Machine-learning estimates for known or invented materials (not calculations)

crystal & functional & remark & form. energy [eV atom⁻¹] \\
\hline
amorphous Ge54Al46 oxynitride with 21% N & ML-DFT (r2SCAN) & a learned potential made the glass & -2.2 \\
(Y$_2$O$_3$)$_{0.379}$(SiO$_2$)$_{0.441}$(MgO)$_{0.179}$ glass & ML-DFT (r2SCAN) & a learned potential made the glass & -3.4 \\
(MgO)$_{0.726}$(Al$_2$O$_3$)$_{0.204}$(Ga$_2$O$_3$)$_{0.07}$ glass & ML-DFT (r2SCAN) & a learned potential made the glass & -2.8 \\
(Al$_2$O$_3$)$_{0.333}$(MgO)$_{0.44}$(SiO$_2$)$_{0.227}$ glass & ML-DFT (r2SCAN) & a learned potential made the glass & -3.0 \\
amorphous La62Si38 oxide & ML-DFT (r2SCAN) & a learned potential made the glass & -3.5 \\
(GeO$_2$)$_{0.936}$(Ta$_2$O$_5$)$_{0.064}$ glass & ML-DFT (r2SCAN) & a learned potential made the glass & -2.2 \\
Ge$_4$Si$_6$As$_{11}$Te$_{79}$ glass (at.%) & ML-r²SCAN+D3 & a learned potential made the glass & 0.1 \\
amorphous As93Y7 oxide & ML-DFT (r2SCAN) & a learned potential made the glass & -1.9 \\
(SiO$_2$)$_{0.758}$(La$_2$O$_3$)$_{0.18}$(Y$_2$O$_3$)$_{0.062}$ glass & ML-DFT (r2SCAN) & a learned potential made the glass & -3.3 \\
Ga$_9$Si$_{17}$As$_{15}$Te$_9$Se$_{50}$ glass (at.%) & ML-r²SCAN+D3 & a learned potential made the glass & -0.3 \\
amorphous As32Sb14Ga11Se43 & ML-r²SCAN+D3 & a learned potential made the glass & -0.2 \\
amorphous Ge18Si15Se67 & ML-r²SCAN+D3 & a learned potential made the glass & -0.3 \\
Si$_{0.54}$Ta$_{0.46}$O$_{1.59}$N$_{0.42}$ glass & ML-DFT (r2SCAN) & a learned potential made the glass & -2.4 \\
amorphous As69Ta31 oxynitride with 23% N & ML-DFT (r2SCAN) & a learned potential made the glass & -1.8 \\
(SiO$_2$)$_{0.857}$(Y$_2$O$_3$)$_{0.143}$ glass & ML-DFT (r2SCAN) & a learned potential made the glass & -3.1 \\
(Al$_2$O$_3$)$_{0.258}$(SiO$_2$)$_{0.377}$(SrO)$_{0.365}$ glass & ML-DFT (r2SCAN) & a learned potential made the glass & -3.2 \\
amorphous Ga74Al26 oxide & ML-DFT (r2SCAN) & a learned potential made the glass & -2.5 \\
amorphous Al35Mg33Ta18As14 oxide & ML-DFT (r2SCAN) & a learned potential made the glass & -2.9 \\
amorphous As21Ge15Sb6S58 & ML-r²SCAN+D3 & a learned potential made the glass & -0.2 \\
amorphous 75SiO2-25Ta2O5 (mol%) & ML-DFT (r2SCAN) & a learned potential made the glass & -2.9 \\
Si$_{0.495}$Al$_{0.405}$Sr$_{0.1}$O$_{1.11}$N$_{0.39}$ glass & ML-DFT (r2SCAN) & a learned potential made the glass & -2.5 \\
amorphous Si78Al13Ti9 oxide & ML-DFT (r2SCAN) & a learned potential made the glass & -3.0 \\
Si$_{0.67}$Mg$_{0.33}$O$_{0.84}$N$_{0.56}$ glass & ML-DFT (r2SCAN) & a learned potential made the glass & -2.1 \\
(Y$_2$O$_3$)$_{0.361}$(Al$_2$O$_3$)$_{0.279}$(SiO$_2$)$_{0.262}$(TiO$_2$)$_{0.098}$ glass & ML-DFT (r2SCAN) & a learned potential made the glass & -3.4 \\